# Learned estimates of DFT results for possibly hypothetical materials

## RbNaPdF₆ [P312]
ML-DFT-r2SCAN results
ε_∞ (r2SCAN): 2.19